Task: estimate the ML-r2SCAN result for TiNi3 on GaN(0001).
Answer: interface energy E_int 1.7 J m⁻²

Task: estimate the ML-r2SCAN result for Ti3AlC2 on AlN(0001).
Answer: interface energy E_int -0.4 J m⁻²

Task: estimate the ML-r2SCAN result for an YSe contact on GaSb(001).
Answer: interface energy E_int 0.0 J m⁻²

Q: What does ML-r2SCAN give for an ErAs contact on SiGe(110)?
A: The interface energy E_int is 1.1 J m⁻².